Estimated by a model fitted to DFT

| Formula | Space group | System | Theory | Association energy (isolated defects minus complex) for (Sn_{Hf}–Cr_{i}) (q = +2) formed from Sn_{Hf} (q = 0) + Cr_{i} (q = +2) [eV] |
|---|---|---|---|---|
| monoclinic hafnia | P2_1/c | Sn_{Hf}-Cr_{i} pair | estimated HSE06 | 0.27 |